# Predictions of a model fitted to DFT for real and hypothetical materials (not first-principles results)

NbPd2Mg6 (C2/m) was studied in ML-r2SCAN meta-GGA, where its real part of the relative permittivity at 633 nm equals -7.5.
amorphous Zr45Bi38Pd17 oxide was studied in ML-r²SCAN+rVV10 (remark: a learned potential made the glass), where its average bond length d_avg equals 2.192 Å.